Surrogate-model predictions for materials that may not exist.

Q: What does ML-r²SCAN give for Ba2LaCO3F5 (P-62m, no. 189)?
A: The ε_inf is 2.7.